Estimates for ideal, clean interfaces

Task: estimate the estimated r²SCAN+rVV10 result for tetragonal Hf3Ge2(100) on a hexagonal Nb3Se4(10-10) substrate.
Answer: separation work 1.93 J m⁻²

Task: estimate the estimated r²SCAN+rVV10 result for orthorhombic Ni3B(010) on a face-centered cubic Rh(100) substrate.
Answer: separation work 5.01 J m⁻²

Task: estimate the estimated r²SCAN+rVV10 result for cubic CoAl(100) on an orthorhombic Pd3S(001) substrate.
Answer: separation work 3.76 J m⁻²

Task: estimate the estimated r²SCAN+rVV10 result for orthorhombic ZnAs(100) on an orthorhombic MoO3(100) substrate.
Answer: separation work 0.46 J m⁻²